Estimated by a model fitted to DFT

Task: estimate the ML-estimated HSE06 result for boron replacing hafnium adjacent to an interstitial copper atom in m-hafnium(IV) oxide (remark: shallow levels aren't counted).
Answer: (-/2-) thermodynamic transition level above the valence band edge 4.8 eV

Task: estimate the ML-estimated HSE06 result for lutetium replacing silicon adjacent to tin replacing silicon in α-quartz silicon(IV) oxide in P3221, no. 154.
Answer: binding energy of the complex (isolated defects minus complex) for Lu_Si′ + Sn_Si′ -> (Lu_Si–Sn_Si)′′ -1 eV